Rough figures, taken from calculations and perturbed at random.

What does approximate DFT-r2SCAN give for the ε(+2/+1) − E_v of La on Ca's site next to O on F's site in CaF2 (Fm-3m) (remark: the host may rearrange around La_Ca–O_F(+2))? about 0.39 eV.
The approximate PBE0 number for the ε(-1/-3) − E_v of the complex formed by B replacing Al and a vacancy on the N sublattice in aluminum nitride (remark: B_Al–v_N(-3) can rearrange into a lower defect; B_Al–v_N can rearrange into a lower defect) is about 6.01 eV.
Approximate DFT-r2SCAN puts the ε(0/-2) − E_v for the complex formed by Zr replacing Ga and a vacancy on the Ga sublattice in beta-gallium oxide (C2/m) (remark: Zr_Ga–v_Ga can rearrange into a lower defect) at 0.82 eV.
The short answer is that the approximate DFT-HSE06 ε(0/-1) − E_v for the complex formed by Zr replacing Al and a vacancy on the N sublattice in aluminum nitride is about 3.8 eV.
The approximate DFT-r2SCAN ε(-1/-2) − E_v for the complex formed by C replacing Si and O replacing N in β-silicon nitride is about 3.4 eV.
